{"formula": "Pt4Ga3InLa3", "sg": "No. 12", "xc": "ML-LDA", "ρ [g/cc]": 11}
{"formula": "AgNaIBr", "sg": "No. 93", "xc": "ML-HSE06+D3", "ρ [g/cc]": 4.8}
{"formula": "W2Rh9Zn2Mn9Mg2", "sg": "No. 166", "xc": "ML-r²SCAN", "ρ [g/cc]": 10}
{"formula": "Ga2Pd5Y", "sg": "No. 139", "xc": "ML-r²SCAN", "ρ [g/cc]": 10}
{"formula": "CoCrY2", "sg": "No. 160", "xc": "ML-r²SCAN", "ρ [g/cc]": 5.1}
{"formula": "MnRaO3", "sg": "No. 194", "xc": "ML-r2SCAN+U", "ρ [g/cc]": 7.7}
{"formula": "Ni8Mg3U", "sg": "No. 13", "xc": "ML-r²SCAN", "ρ [g/cc]": 8.0}
{"formula": "In11RhPa12O48", "sg": "Cmmm", "xc": "ML-r2SCAN+U", "ρ [g/cc]": 8.3}
{"formula": "MgK2Br4", "sg": "No. 55", "xc": "ML-r2SCAN+rVV10", "ρ [g/cc]": 3.3}
{"formula": "CsCrMnS4", "sg": "Pm", "xc": "ML-r2SCAN+rVV10", "ρ [g/cc]": 3.7}
{"formula": "FeSr3F9", "sg": "No. 123", "xc": "ML-r2SCAN+U", "ρ [g/cc]": 4.1}
{"formula": "Mg5Co2", "sg": "P63/mmc", "xc": "ML-r²SCAN", "ρ [g/cc]": 3.1}